Estimates for ideal, clean interfaces

## Fm-3m Cu(100) on C2/m In2Ge2O7(111)
ML-r2SCAN+rVV10 results
remark: this method failed a lab check: work of separation
work of separation: 1.7 J/m²

## P6/mmm YSi2(10-11) on I4/mcm Hf2Si(101)
ML-r2SCAN+rVV10 results
work of separation: 3 J/m²

## Hf3AlN (001)/Bi2Se3 (0001) interface
ML-r2SCAN+rVV10 results
remark: this method failed a lab check: work of separation
work of separation: 2.1 J/m²

## LiAlGe (110)/CuInSe2 (103) interface
ML-r2SCAN+rVV10 results
work of separation: 1.2 J/m²

## monoclinic MoO2 (10-1)/MgTi2O5 (001) interface
ML-r2SCAN+rVV10 results
remark: this method failed a lab check: work of separation
work of separation: 1.8 J/m²

## HfMo2 (111)/Ti6Ge5 (110) interface
ML-r2SCAN+rVV10 results
work of separation: 4.5 J/m²

## rock-salt NbN (100)/Pa (101) interface
ML-r2SCAN+rVV10 results
work of separation: 3.6 J/m²

## Pm-3m SrHg(111) on R-3m PdCoO2(01-12)
ML-r2SCAN+rVV10 results
work of separation: 2.1 J/m²

## Ti3InN (110)/MoSe2 (0001) interface
ML-r2SCAN+rVV10 results
remark: this method failed a lab check: work of separation
work of separation: 1.8 J/m²

## I4/mmm TiAl3(001) on Fm-3m YSe(100)
ML-r2SCAN+rVV10 results
work of separation: 1.6 J/m²

## Ca(111) on TiSi2(111) (C49 structure)
ML-r2SCAN+rVV10 results
remark: this method has passed no lab check, and failed one on pairs that react
work of separation: 2.2 J/m²

## AuSn (0001)/ZrRh3 (110) interface
ML-r2SCAN+rVV10 results
work of separation: 3.1 J/m²

## SrCO3 (101)/t-HfO2 (100) interface
ML-r2SCAN+rVV10 results
work of separation: 1.1 J/m²

## CaI2 (0001)/As2Te3 (001) interface
ML-r2SCAN+rVV10 results
work of separation: 0.2 J/m²

## Pt6Si5 (001)/Co2FeSi (111) interface
ML-r2SCAN+rVV10 results
work of separation: 4.2 J/m²

## NbRu (101)/AgCoO2 (10-10) interface
ML-r2SCAN+rVV10 results
remark: this method failed a lab check: work of separation
work of separation: 3 J/m²